Estimated by a model fitted to DFT

TmTl (110) (Pm3̄m) on Li₂AgSb (110) (F4̄3m) / ML-predicted r2SCAN+rVV10 (remark: this method failed a lab check: work of separation) / work of separation 1.41 J/m²
Ag (001)/Ti₂N (110) (anti-rutile type) / ML-predicted r2SCAN+rVV10 (remark: this method has passed no lab check, and failed one on pairs that react) / work of separation 2.55 J/m²
Re (0001)/In₂O₃ (112̄0) (corundum structure) / ML-predicted r2SCAN+rVV10 (remark: this method failed a lab check: a work of adhesion's change between two substrates) / work of separation 2.46 J/m²
Fm-3m Rh(100) on P42/mnm Ti2N(210) / ML-predicted r2SCAN+rVV10 / work of separation 5.27 J/m²